{"compound": "AuN2", "space_group": "I4/mcm", "method": "ML-r²SCAN", "magnetic moment per atom [μB/atom]": 0.000}
{"compound": "ZnSnTeO6", "space_group": "P-31c", "method": "ML-r²SCAN+SOC", "SOC-induced spin-splitting parameter α (conduction band) [eV Å]": 0.0000}
{"compound": "Sr2NAt", "space_group": "R-3m, #166", "method": "ML-r²SCAN+rVV10 shifted to the HSE06 gap", "estimated absorption edge offset above E_g [eV]": 0.088}
{"compound": "SrNbPt2O7", "space_group": "C2", "method": "ML-r²SCAN", "remark": "probably metallic, and in good metals electrons carry most of the heat", "κ_ph,min [W/mK]": 1.06}
{"compound": "Pd2Hg9Hf3Se8F30", "space_group": "P1, #1", "method": "ML-r²SCAN shifted to the HSE06 gap", "absorption threshold for vertical transitions at α = 10 μm⁻¹ [eV]": 3.32}
{"compound": "Be(N3)2", "space_group": "P21/c", "method": "ML-r²SCAN+rVV10", "elastic constant C66 [GPa]": 14.6}
{"compound": "K3HfO(CO3)(O2)2", "space_group": "Cm", "system": "at 300 K", "method": "ML-r²SCAN", "lattice thermal diffusivity (D_lat) [mm²/s]": 0.48}
{"compound": "BiLiSrH4I2", "space_group": "P-1, #2", "method": "ML-r²SCAN+rVV10", "electron DOS effective mass [m_e]": 1.95}
{"compound": "SrGa2O4 (strontium gallate)", "space_group": "P63, #173", "method": "ML-HSE", "electronic contribution to the polarizability [Å³ per formula unit]": 10.0}
{"compound": "Hf6CN2", "space_group": "P-31m, #162", "method": "ML-r²SCAN", "N(E_F) [per eV per atom]": 0.70}
{"compound": "Sn3GaBa3", "space_group": "P312, #149", "method": "ML-r²SCAN+rVV10", "E [GPa]": 49.4}
{"compound": "Sc9Mg6Ba2", "space_group": "P6/mmm, #191", "method": "ML-r²SCAN", "ρλ figure of merit along the worst transport axis [×10⁻¹⁶ Ω m²]": 47.1}